# A fitted model's guesses for possibly hypothetical materials

[ML-r2SCAN+rVV10] monoclinic Al2HfSe3 (P21/m) (remark: without LO-TO splitting): highest zone-center phonon = 404 cm⁻¹
[ML-r2SCAN+U and HSE06] monoclinic Mg3Ni3As2P2O16 (P21/m): electronic permittivity = 3.05